Estimated by a model fitted to DFT

According to estimated r2SCAN+rVV10, Ni(001) on CeO2(110) (fluorite structure) (remark: this method failed a lab check: a work of adhesion's change between two substrates) has a separation work of 1.93 J m-2.
According to estimated r2SCAN+rVV10, a film of orthorhombic Ni3B(011) on tetragonal ZrO2(001) (remark: this method failed a lab check: work of separation) has an ideal work of separation (W_sep) of 1.71 J m-2.
According to estimated r2SCAN+rVV10, a film of tetragonal MnIr(110) on tetragonal Ga2Te5(101) (remark: this method failed a lab check: work of separation) has an ideal work of separation (W_sep) of 2.25 J m-2.
At the estimated r2SCAN+rVV10 level, a film of hexagonal Cr2AlC(0001) on rhombohedral TlSbTe2(11-20) (remark: this method failed a lab check: work of separation) shows an ideal work of separation (W_sep) of 2.29 J m-2.
At the estimated r2SCAN+rVV10 level, a film of hexagonal Ti2InN(0001) on monoclinic Pt3Si(110) shows an ideal work of separation (W_sep) of 5.45 J m-2.
According to estimated r2SCAN+rVV10, a film of cubic Co2MnSn(100) on cubic TiC(100) has an ideal work of separation (W_sep) of 4.57 J m-2.
At the estimated r2SCAN+rVV10 level, a film of cubic IrAs3(100) on hexagonal MoSe2(0001) shows an ideal work of separation (W_sep) of 0.31 J m-2.
At the estimated r2SCAN+rVV10 level, a film of cubic RuAl(110) on orthorhombic YGe(010) shows an ideal work of separation (W_sep) of 3.25 J m-2.
At the estimated r2SCAN+rVV10 level, Fm-3m BaO(100) on P4/nmm LaOBr(001) shows an ideal work of separation (W_sep) of 0.34 J m-2.
At the estimated r2SCAN+rVV10 level, a film of cubic Li2S(110) on cubic NaCl(100) shows an ideal work of separation (W_sep) of 0.47 J m-2.
According to estimated r2SCAN+rVV10, an Al(111) coating on Ti-ended Ti2AlC(0001) (remark: this method has passed no lab check, and failed one on pairs that react) has a separation work of 3.74 J m-2.
According to estimated r2SCAN+rVV10, a film of cubic Cu(100) on W(111) (Pm-3n) has an ideal work of separation (W_sep) of 4.3 J m-2.
According to estimated r2SCAN+rVV10, Fm-3m Ni(111) on Pm-3m VIr3(111) has an ideal work of separation (W_sep) of 4.8 J m-2.
At the estimated r2SCAN+rVV10 level, a film of cubic TiIr3(110) on tetragonal Nb5Te4(110) shows an ideal work of separation (W_sep) of 2.68 J m-2.
According to estimated r2SCAN+rVV10, a film of tetragonal Ti5Te4(110) on tetragonal Nb3Si2(111) has an ideal work of separation (W_sep) of 1.99 J m-2.
At the estimated r2SCAN+rVV10 level, Pm-3m MgPd(110) on P21/c Pb2O3(100) (remark: this method failed a lab check: work of separation) shows an ideal work of separation (W_sep) of 1.95 J m-2.
At the estimated r2SCAN+rVV10 level, a film of orthorhombic SrRuO3(010) on rhombohedral Sb(0001) shows an ideal work of separation (W_sep) of 1.03 J m-2.
At the estimated r2SCAN+rVV10 level, a film of hexagonal Zr2InN(0001) on hexagonal CdSe(10-10) (remark: this method failed a lab check: work of separation) shows an ideal work of separation (W_sep) of 2.11 J m-2.
According to estimated r2SCAN+rVV10, a film of hexagonal PtSn(10-10) on cubic TbAs(100) has an ideal work of separation (W_sep) of 1.16 J m-2.
At the estimated r2SCAN+rVV10 level, Im-3m Nb(110) on I41/a BaWO4(001) (remark: this method failed a lab check: work of separation) shows an ideal work of separation (W_sep) of 1.42 J m-2.
According to estimated r2SCAN+rVV10, a film of rhombohedral Pt3Te4(0001) on cubic MgAu(111) has an ideal work of separation (W_sep) of 0.99 J m-2.
At the estimated r2SCAN+rVV10 level, a Cu(001) coating on Co-ended CoSi(111) (remark: this method has passed no lab check, and failed one on pairs that react) shows a separation work of 3.03 J m-2.
At the estimated r2SCAN+rVV10 level, I4/mmm NbGa3(001) on P-62m TaN(10-10) shows an ideal work of separation (W_sep) of 3.23 J m-2.
According to estimated r2SCAN+rVV10, a film of trigonal CaMg2N2(0001) on tetragonal HfO2(101) has an ideal work of separation (W_sep) of 1.84 J m-2.